Estimates, from a fitted model

Columns: ML-estimated highest Raman-active frequency [meV]; ML-estimated energy of formation [eV/atom]; ML-estimated Young modulus [GPa]
Li1.86Mn3Ni1.14O8, 81.0 -1.93 150
La0.98Pr0.02N, 37.8 -1.60 160
PrAg4TeAsO9, 98.9 -1.36 73
Dy₀.₁Te₃Zr₀.₉, 26.5 -0.88 49
Rb₂TeF₄, 56.8 -2.46 27
GaBN₂, 129 -0.90 400
K2NaLaF6, 56.3 -3.58 50
Mn₄O₇, 91.3 -1.92 180
GdSbPt, 20.5 -1.27 130
ZnMoS₄, 61.6 -0.62 38
LaErSi [I4₁md, tetragonal], 31.1 -0.68 90
GeMoO4, 102 -1.97 280
Tb2CuO4, 70.3 -3.01 180
Rb₂TeS₃ [P2₁/c, monoclinic], 47.9 -0.83 20
Li₀.₂₈GaAg₀.₇₂Se₂, 43.3 -0.65 50
CsLiMgGaCl₇, 56.8 -1.98 24
BeAl₂S₄, 69.6 -1.34 130
AlNiO₂, 89.8 -2.33 270
K₂AgIn₀.₉₈Ce₀.₀₂F₆, 65.2 -2.57 40
Y₂SbO₂, 68.0 -2.92 90
La₂TlGe₂, 24.3 -0.78 79
Al2BeMn3O10Te, 107 -2.45 180
AgPOF4 [P21/c], 141 -2.33 22
ZnPtS₃, 46.3 -0.57 90